Estimates, from a fitted model

Columns: ML-estimated highest zone-center phonon frequency [cm⁻¹]; ML-estimated coefficient of thermal conductivity [W/mK]; ML-estimated formation enthalpy [eV per atom]
Ce2Ho8MgS16 | 350 1.17 -2.33
Ba2ZrCoWO8 | 830 1.89 -2.88
Sr10Ge10O | 290 2.11 -0.84
LiS (space group No. 194) | 510 2.41 -1.14
Zr4Zn2S | 380 4.42 -0.75
RbGaO2 | 740 4.24 -2.14
GePSe | 420 3.87 -0.27
CsLi2SiC6N6 | 2200 2.00 -0.18